Neural-network predictions for possibly hypothetical materials:

Crystal, Method, Grain boundary segregation free energy [eV]
Zr in Pt at 400 K, ML-r2SCAN, -0.26